Estimates, from a fitted model

# ML-estimated Debye temperature [K]; ML-estimated melting temperature T_m [kelvin]; ML-estimated formation enthalpy [eV/atom]; ML-estimated bulk modulus [GPa]; ML-estimated highest phonon frequency [cm⁻¹]
IrIn2.85Mg0.15 (#136): 240 1265 -0.30 100 239
KCo2O2: 312 1351 -1.27 60 583
Ni5P2: 389 1350 -0.53 200 410
BaCu2Sb1.9Si0.1: 242 1277 -0.53 60 214
LaCu3Ru4Al12: 446 1551 -0.51 130 416
GdAlSi3: 380 1276 -0.41 90 425
BaZn6Mn2As6: 267 1439 -0.51 58 258
ZrCuPd: 291 1469 -0.49 140 211
ZrAsSe: 346 1751 -1.24 100 257
TmTi2Ni4: 318 1446 -0.45 140 309
ErCo4Au: 301 1595 -0.26 150 297
K0.4Sr0.6Sn3Sb: 169 782 -0.37 38 162
Cu4ScTl: 306 1169 -0.22 110 266
Ti2Ni(PS5)2: 275 984 -0.79 27 593
Hf2Ga0.3Bi0.7C: 298 2359 -0.83 150 578
Sn4As6Pd7: 228 996 -0.42 110 224